Rough figures, taken from calculations and perturbed at random

compound  symmetry  system  method  remark  result
orthorhombic HfO₂  Pca2₁, #29  substitutional Mg on the Hf site complexed with substitutional N on the O site  approximate HSE06  the host may rearrange around Mg_Hf–N_O(+5); Mg_Hf–N_O(+5) may not be converged  (+3/+5) CTL above the VBM 1.33 eV
tetragonal HfSiO₄  I4₁/amd, #141  Si-on-Hf antisite complexed with substitutional Y on the Hf site  approximate HSE06  -  complex binding energy (> 0 is attractive) for Si_Hf× + Y_Hf′ -> (Si_Hf-Y_Hf)′ 0.28 eV